Estimates, from a fitted model

For each compound: ML-estimated fundamental band gap [eV]; ML-estimated incompressibility [GPa]
AgCoAsO4, 2.7 90
MnCd0.02Hg0.98Te2 (manganese cadmium mercury telluride), 0.9 38
Ba2DyTmTe5 (barium dysprosium thulium telluride), 1.2 37
TiV0.9P0.1O4 (P4_2/mnm, #136), 1.4 190
Mn0.2TePb0.8, 0.46 37
Ge5H3NO2, 2.4 27
CsHo0.97In0.03S2, 3.7 47
NaFe(SeO3)2 (Pnma), 2.6 45
TlHoS2 (thallium holmium sulfide), 2.0 49
BaAlTeF, 1.6 42
BaPd0.97Sn0.03F5, 2.3 45